Pd2HfSe6 (C2/m)
functional: ML-GW (G0W0@HSE06)
predicted E_g: 0.5 eV

a-Ge0.33Si0.25Se0.17S0.25
functional: ML-r²SCAN+rVV10
remark: a learned potential made the glass
Young's modulus: 42 GPa

Ca in Ti at 450 K
functional: ML-r2SCAN
free energy of solute segregation to grain boundaries: -0.3 eV

P2Pd4Ni3 (C2/m)
functional: ML-r2SCAN
ΔH_f: -0.3 eV/atom

hexagonal ordered Cs0.5Na0.5K2Bi (P-6m2)
functional: ML-HSE06
predicted E_g: 0.4 eV

Y2Se3 (R-3m), Y migration by the interstitial mechanism, charge: 3, path: the easiest
functional: ML-HSE06 on a learned potential's paths
activation energy for migration: 1.8 eV

orthorhombic ordered Mg0.5Cd0.5As2 (Aea2), (100) surface plane, from the bulk band edges
functional: ML-HSE06
VBM depth below vacuum: 4.9 eV

periclase (magnesium monoxide), aluminum-for-magnesium substitution, in the growth limit that most favours this defect
functional: ML-r²SCAN with HSE06 band edges
remark: further charges may be stable
formation energy with the Fermi level at midgap: -0.7 eV

Si(001)–PdSn4 interface
functional: ML-r²SCAN with HSE06 band edges
remark: this method failed a lab check
n-type Schottky barrier height: 0.6 eV

orthorhombic Au2 Mo1 Pt3 (Cmmm)
functional: ML-r2SCAN
bare plasma frequency ω_pl: 4.5 eV

ZnO(0001)–Ni3Sb interface
functional: ML-r2SCAN
areal energy density of the interface: 1.1 J/m^2

Ti (P63/mmc), dilute Al solute
functional: ML-r2SCAN
enthalpy of dissolution of the solute from its elemental form: -1.0 eV

CaY4Si3O13 (P-3)
functional: ML-r²SCAN+rVV10
electron band mass: 1.1 m_0

triclinic La1 O6 Ta1 Te1 (P-1), nitrogen-for-tellurium substitution
functional: ML-r²SCAN with HSE06 band edges
remark: further charges may be stable
acceptor level (0/−1) above E_v: 1.9 eV

monoclinic Ba1 Gd4 O17 Si5 (P21/m)
functional: ML-r2SCAN
ε_s: 11

Fe0.61Hf0.2Co0.19 metallic glass
functional: ML-r2SCAN
remark: a learned potential made the glass
mass per unit volume: 10.0 g/cm³

a-LaSiYOxNy (La:Si:Y = 53:25:22, O:N = 78:22)
functional: ML-HSE06
remark: a learned potential made the glass
predicted band gap including tail states: 3.9 eV

monoclinic Cr5 S6 (C2/m), (100) surface plane
functional: ML-r²SCAN+rVV10
work function φ: 4.8 eV

CdSSe (62.5% Se)/ZnCdS (75% Zn) interface, coherently strained to (001)-oriented GaAs
functional: ML-HSE06 with spin–orbit coupling
remark: this method failed a lab check
conduction band offset of Zn0.75Cd0.25S with respect to CdS0.375Se0.625: 0.8 eV

monoclinic ordered K0.5Na1.5ZnGe (Pm), (120) surface plane
functional: ML-r2SCAN
work function φ: 2.7 eV

monoclinic Ba3 Ca1 Mo2 Ni3 O13 (C2/m)
functional: ML-r²SCAN+U
m_h*: 3.1 m_0

UFe2Ge2 (I4/mmm), (001) surface
functional: ML-r2SCAN
surface formation energy: 1.6 J/m^2

crystalline AgTi/a-HfSiO4 interface
functional: ML-r2SCAN
remark: a learned potential made the glass
unrelaxed interfacial separation energy per unit area: 1.9 J/m^2

tetragonal Ag4 Fe3 Rh1 (P4/mmm), (104) surface plane
functional: ML-r2SCAN
work function φ: 4.5 eV